Surrogate-model predictions

trigonal magnesium chloride (0001)/orthorhombic palladium tetrafluoride (100) interface | estimated r²SCAN+rVV10 | work of separation W<sub>sep</sub>: 0.26 J/m2
fcc copper(111)/cubic strontium fluoride (110) interface | estimated r²SCAN+rVV10 (remark: this method failed a lab check: work of separation) | work of separation W<sub>sep</sub>: 0.42 J/m2
hexagonal Ta<sub>2</sub>AlC(0001)/cubic cobalt disilicide (111) interface | estimated r²SCAN+rVV10 | work of separation W<sub>sep</sub>: 4.52 J/m2
Im-3m W(110) on Fm-3m NiO(100) | estimated r²SCAN+rVV10 (remark: this method failed a lab check: work of separation) | work of separation W<sub>sep</sub>: 1.33 J/m2
face-centered cubic platinum(111)/hexagonal cadmium sulfide (0001)B interface | estimated r²SCAN+rVV10 (remark: this method failed a lab check: work of separation) | work of separation W<sub>sep</sub>: 1.91 J/m2
columbite-type magnesium niobate (100)/rhombohedral indium fluoride (01-12) interface | estimated r²SCAN+rVV10 | work of separation W<sub>sep</sub>: 1.03 J/m2
3C-Ag(111)/cubic indium arsenide (110) interface | estimated r²SCAN+rVV10 (remark: this method failed a lab check: work of separation) | work of separation W<sub>sep</sub>: 1.11 J/m2
I-42d ZnSiAs2(100) on Cmcm InVO4(011) | estimated r²SCAN+rVV10 | work of separation W<sub>sep</sub>: 1.32 J/m2
R-3m Ti5Al2C3(0001) on Pm-3m Cu3Au(100) | estimated r²SCAN+rVV10 | work of separation W<sub>sep</sub>: 4.25 J/m2
cubic aluminum arsenide (110)/t-ZrO<sub>2</sub>(101) interface | estimated r²SCAN+rVV10 | work of separation W<sub>sep</sub>: 1.12 J/m2
iridium monosilicide (011) with an osmium(0001) overlayer | estimated r²SCAN+rVV10 (remark: this method has passed no lab check, and failed one on pairs that react) | work of separation W<sub>sep</sub>: 4.08 J/m2
hexagonal hafnium(0001)/tetragonal silver indium selenide (103) interface | estimated r²SCAN+rVV10 (remark: this method failed a lab check: work of separation) | work of separation W<sub>sep</sub>: 2.72 J/m2